Compound & Symmetry & Case & Theory & γ$_{surf}$ [J/m2] \\
\hline
La$_3$RuSi$_3$ & C2/m & (001)-oriented surface & ML-DFT-r2SCAN & 0.74 \\
Pd$_3$Si$_5$Sr$_4$ & P-6m2 & (10-10)-oriented surface & ML-DFT-r2SCAN & 1.01 \\
K$_3$NpPu$_2$Se$_6$ & C2/m & (31-3)-oriented surface & ML-DFT-r2SCAN & 0.41 \\
FS$_2$ScSr & P4/mmm & (110)-oriented surface & ML-DFT-r2SCAN & 0.60 \\
La3Mn24Fe4Ag & P-6m2 & (21-30) surface & ML-DFT-r2SCAN & 1.51 \\
CdNi$_2$Si$_2$ & F-43m & (100)-oriented surface & ML-DFT-r2SCAN & 1.01 \\
MgVZrO3 & C2/m & (201) surface & ML-DFT-r2SCAN & 1.41 \\
Fe$_3$La$_8$Mg$_3$ & P2 & (100)-oriented surface & ML-DFT-r2SCAN & 0.71 \\
CaCoOS & P6$_3$mc & (21-30)-oriented surface & ML-r²SCAN+rVV10 & 1.03 \\
AuLi$_8$ & I4/mmm & (001)-oriented surface & ML-DFT-r2SCAN & 0.48 \\
NbSb$_2$Zr$_5$ & I4/mcm & (110)-oriented surface & ML-DFT-r2SCAN & 1.46 \\
C$_2$TaV$_2$ & C2/m & (110)-oriented surface & ML-DFT-r2SCAN & 2.74 \\